Q: What does ML-r2SCAN+rVV10 with HSE06 band edges give for a film of Re(0001) on YAlO3(100)?
A: The electron Schottky barrier is 3.21 eV.

Task: estimate the ML-r2SCAN+rVV10 with HSE06 band edges result for a film of Pd(111) on La2O3(0001).
Answer: electron Schottky barrier 2.92 eV

Q: What does ML-r2SCAN+rVV10 with HSE06 band edges give for a film of CuAu(101) on SrO(001)?
A: The electron Schottky barrier is 2.77 eV.

Task: estimate the ML-r2SCAN+rVV10 with HSE06 band edges result for a film of Fe(110) on TeO2(101).
Answer: electron Schottky barrier 1.82 eV

Task: estimate the ML-r2SCAN+rVV10 with HSE06 band edges result for a film of Ag(111) on Si-ended La2SiO5(010).
Answer: electron Schottky barrier 2.43 eV

Q: What does ML-r2SCAN+rVV10 with HSE06 band edges give for a film of Cu3Au(111) on YF3(001)?
A: The electron Schottky barrier is 4.62 eV.

Task: estimate the ML-r2SCAN+rVV10 with HSE06 band edges result for a film of RuAl(110) on KCl(001).
Answer: electron Schottky barrier 2.58 eV

Q: What does ML-r2SCAN+rVV10 with HSE06 band edges give for a film of Tl(0001) on YOF(0001)?
A: The electron Schottky barrier is 2.44 eV.

Task: estimate the ML-r2SCAN+rVV10 with HSE06 band edges result for Ni(001) on Ta2O5(100) (B-type pentoxide structure).
Answer: electron Schottky barrier 0.99 eV

Task: estimate the ML-r2SCAN+rVV10 with HSE06 band edges result for a film of Be(0001) on zinc blende-type BN(110).
Answer: electron Schottky barrier 3.05 eV

Q: What does ML-r2SCAN+rVV10 with HSE06 band edges give for a film of Pd(001) on MgTiO3(0001)?
A: The electron Schottky barrier is 2.52 eV.

Task: estimate the ML-r2SCAN+rVV10 with HSE06 band edges result for Na(110) on TiO2(001) (brookite structure).
Answer: electron Schottky barrier 0.17 eV

Task: estimate the ML-r2SCAN+rVV10 with HSE06 band edges result for NiAl(110) on ZnO(10−10) (wurtzite structure).
Answer: electron Schottky barrier -0.05 eV

Q: What does ML-r2SCAN+rVV10 with HSE06 band edges give for a film of Nb(110) on CdF2(110)?
A: The electron Schottky barrier is -0.04 eV.

Task: estimate the ML-r2SCAN+rVV10 with HSE06 band edges result for a film of Ru(0001) on ZnO(11−20).
Answer: electron Schottky barrier 0.18 eV

Task: estimate the ML-r2SCAN+rVV10 with HSE06 band edges result for Pd(111) on LiAlO2(100) (γ-LiAlO2 structure).
Answer: electron Schottky barrier 2.93 eV

Task: estimate the ML-r2SCAN+rVV10 with HSE06 band edges result for a film of RuAl(110) on SnO2(100).
Answer: electron Schottky barrier -0.36 eV

Task: estimate the ML-r2SCAN+rVV10 with HSE06 band edges result for Cu(111) on ZrO2(001) (baddeleyite structure).
Answer: electron Schottky barrier 1.27 eV

Q: What does ML-r2SCAN+rVV10 with HSE06 band edges give for CuPd(110) on ZrO2-ended BaZrO3(001) (cubic perovskite structure)?
A: The electron Schottky barrier is 2.08 eV.

Q: What does ML-r2SCAN+rVV10 with HSE06 band edges give for a film of Nb(110) on β-gallia-type Ga2O3(010)?
A: The electron Schottky barrier is 0.52 eV.

Task: estimate the ML-r2SCAN+rVV10 with HSE06 band edges result for a film of Zn(0001) on tetragonal zirconia-type HfO2(001).
Answer: electron Schottky barrier 1.29 eV

Task: estimate the ML-r2SCAN+rVV10 with HSE06 band edges result for a film of Re(0001) on corundum-type Ga2O3(11−20).
Answer: electron Schottky barrier 0.83 eV

Task: estimate the ML-r2SCAN+rVV10 with HSE06 band edges result for a film of Rh(111) on LaGaO3(120).
Answer: electron Schottky barrier 2.77 eV

Task: estimate the ML-r2SCAN+rVV10 with HSE06 band edges result for a film of Ru(0001) on ZnWO4(010).
Answer: electron Schottky barrier 0.58 eV

Task: estimate the ML-r2SCAN+rVV10 with HSE06 band edges result for a film of Re(0001) on LiYF4(112).
Answer: electron Schottky barrier 4.15 eV

Q: What does ML-r2SCAN+rVV10 with HSE06 band edges give for a film of NiAl(110) on NaCl(110)?
A: The electron Schottky barrier is 3.05 eV.

Task: estimate the ML-r2SCAN+rVV10 with HSE06 band edges result for a film of Pd(001) on Hf-ended SrHfO3(101).
Answer: electron Schottky barrier 3.25 eV

Task: estimate the ML-r2SCAN+rVV10 with HSE06 band edges result for Cu(111) on Sr-ended SrHfO3(010) (orthorhombic perovskite structure).
Answer: electron Schottky barrier 2.67 eV

Task: estimate the ML-r2SCAN+rVV10 with HSE06 band edges result for a film of Os(0001) on LiCl(001).
Answer: electron Schottky barrier 4.29 eV

Task: estimate the ML-r2SCAN+rVV10 with HSE06 band edges result for Ni(001) on LaScO3(100) (orthorhombic perovskite structure).
Answer: electron Schottky barrier 2.27 eV

Task: estimate the ML-r2SCAN+rVV10 with HSE06 band edges result for a film of Os(0001) on SrMoO4(112).
Answer: electron Schottky barrier 1.23 eV

Task: estimate the ML-r2SCAN+rVV10 with HSE06 band edges result for a film of Sn(100) on MgF2(110).
Answer: electron Schottky barrier 2.65 eV